Estimates for ideal, clean interfaces

According to ML-predicted r2SCAN+rVV10, P-62m TaN(11-20) on Pm-3m SrHg(110) has a work of separation of 1.75 J/m².

At the ML-predicted r2SCAN+rVV10 level, I-42d AgInS2(110) on R-3m CsICl2(01-12) shows a work of separation of 0.36 J/m².

At the ML-predicted r2SCAN+rVV10 level, a ZrIr₃(111)/SrTiO₃(110) stack (remark: this method failed a lab check: work of separation) shows a work of separation of 1.58 J/m².

At the ML-predicted r2SCAN+rVV10 level, a Ni₂In₃(011̄1)/BaNbO₃(100) stack shows a work of separation of 1.28 J/m².

At the ML-predicted r2SCAN+rVV10 level, a TbZn(110)/Fe₃Al₂Si₄(021) stack shows a work of separation of 2.87 J/m².

At the ML-predicted r2SCAN+rVV10 level, the MgF₂(110)/Rh(111) interface (remark: this method failed a lab check: a work of adhesion's change between two substrates) shows a work of separation of 0.6 J/m².

At the ML-predicted r2SCAN+rVV10 level, P-6m2 NbN(10-10) on Fm-3m NiSi2(110) shows a work of separation of 1.59 J/m².

According to ML-predicted r2SCAN+rVV10, Cmcm YGe3(001) on Fm-3m Au(111) has a work of separation of 1.94 J/m².